# Neural-network predictions for materials that may not exist (not first-principles results)

Task: estimate the ML-r2SCAN+rVV10 with HSE06 band edges result for the RbF(100)/CuInS2(110) interface.
Answer: conduction band offset Ec(RbF) − Ec(CuInS2) 2.95 eV

Task: estimate the ML-r2SCAN+rVV10 with HSE06 band edges result for the Zr3GeO8(001)/RbHoSe2(0001) interface (remark: 4f levels left out).
Answer: conduction band offset Ec(Zr3GeO8) − Ec(RbHoSe2) -1.95 eV

Q: What does ML-r2SCAN+rVV10 with HSE06 band edges give for Pnma NdGaO3(110) on Fm-3m CaS(100) (remark: 4f levels left out)?
A: The conduction band offset Ec(NdGaO3) − Ec(CaS) is 0.09 eV.

Q: What does ML-r2SCAN+rVV10 with HSE06 band edges give for the NaCl(110)/Bi2MoO6(100) interface?
A: The conduction band offset Ec(NaCl) − Ec(Bi2MoO6) is 2.96 eV.

Task: estimate the ML-r2SCAN+rVV10 with HSE06 band edges result for the hexagonal CuI(11-20)/Zr3GeO8(001) interface.
Answer: conduction band offset Ec(CuI) − Ec(Zr3GeO8) 0.41 eV

Task: estimate the ML-r2SCAN+rVV10 with HSE06 band edges result for the LaCuOS(001)/CuBS2(101) interface, fit 3.
Answer: conduction band offset Ec(LaCuOS) − Ec(CuBS2) 0.33 eV

Q: What does ML-r2SCAN+rVV10 with HSE06 band edges give for the Ho2O2Se(0001)/hexagonal MoTe2(0001) interface (remark: 4f levels left out)?
A: The conduction band offset Ec(Ho2O2Se) − Ec(MoTe2) is 2.08 eV.

Q: What does ML-r2SCAN+rVV10 with HSE06 band edges give for the CdAs2(100)/rhombohedral Al2O3(01-12) interface?
A: The conduction band offset Ec(CdAs2) − Ec(Al2O3) is -3.62 eV.

Task: estimate the ML-r2SCAN+rVV10 with HSE06 band edges result for the SbI3(10-11)/Mg4Nb2O9(0001) interface.
Answer: conduction band offset Ec(SbI3) − Ec(Mg4Nb2O9) -2.39 eV

Q: What does ML-r2SCAN+rVV10 with HSE06 band edges give for the SrGd2O4(001)/SrMg2N2(10-11) interface (remark: 4f levels left out)?
A: The conduction band offset Ec(SrGd2O4) − Ec(SrMg2N2) is -0.08 eV.

Task: estimate the ML-r2SCAN+rVV10 with HSE06 band edges result for the RbN3(112)/Pb2ZrTiO6(110) [perovskite (100)] interface.
Answer: conduction band offset Ec(RbN3) − Ec(Pb2ZrTiO6) 1.28 eV

Task: estimate the ML-r2SCAN+rVV10 with HSE06 band edges result for the Te(10-10)/Ge(111) interface, fit 3.
Answer: conduction band offset Ec(Te) − Ec(Ge) -0.34 eV

Q: What does ML-r2SCAN+rVV10 with HSE06 band edges give for the ZnO(11-20)/RuSi(100) interface?
A: The conduction band offset Ec(ZnO) − Ec(RuSi) is -0.26 eV.

Q: What does ML-r2SCAN+rVV10 with HSE06 band edges give for the CuGaS2(110)/MgTe(11-20) interface?
A: The conduction band offset Ec(CuGaS2) − Ec(MgTe) is -0.63 eV.

Task: estimate the ML-r2SCAN+rVV10 with HSE06 band edges result for the NaLuS2(10-14)/SiC(110) [F-43m] interface.
Answer: conduction band offset Ec(NaLuS2) − Ec(SiC) 0.49 eV

Task: estimate the ML-r2SCAN+rVV10 with HSE06 band edges result for P63mc CdS(10-10) on Fm-3m PbTe(100).
Answer: conduction band offset Ec(CdS) − Ec(PbTe) 0.51 eV

Q: What does ML-r2SCAN+rVV10 with HSE06 band edges give for the TeO2(100)/LiF(100) interface?
A: The conduction band offset Ec(TeO2) − Ec(LiF) is -4.52 eV.

Q: What does ML-r2SCAN+rVV10 with HSE06 band edges give for the CaCrO4(100)/Nb2O5(100) interface?
A: The conduction band offset Ec(CaCrO4) − Ec(Nb2O5) is -0.95 eV.

Task: estimate the ML-r2SCAN+rVV10 with HSE06 band edges result for the La2Zr2O7(110)/HfS2(0001) interface.
Answer: conduction band offset Ec(La2Zr2O7) − Ec(HfS2) 3.93 eV

Q: What does ML-r2SCAN+rVV10 with HSE06 band edges give for the Ca3AsN(110)/Si(111) interface?
A: The conduction band offset Ec(Ca3AsN) − Ec(Si) is 0.61 eV.

Q: What does ML-r2SCAN+rVV10 with HSE06 band edges give for Fm-3m CaTe(100) on 4H SiC(11-20)?
A: The conduction band offset Ec(CaTe) − Ec(SiC) is -0.60 eV.

Q: What does ML-r2SCAN+rVV10 with HSE06 band edges give for the tetragonal BaTiO3(100)/orthorhombic BaTiO3(100) interface?
A: The conduction band offset Ec(film) − Ec(substrate) is -0.01 eV.

Q: What does ML-r2SCAN+rVV10 with HSE06 band edges give for the BeTe(110)/cubic CdSe(110) interface?
A: The conduction band offset Ec(BeTe) − Ec(CdSe) is 1.85 eV.

Q: What does ML-r2SCAN+rVV10 with HSE06 band edges give for C2/m ZnV2O6(001) on P63mc ZnS(10-10) [4H polytype]?
A: The conduction band offset Ec(ZnV2O6) − Ec(ZnS) is -1.40 eV.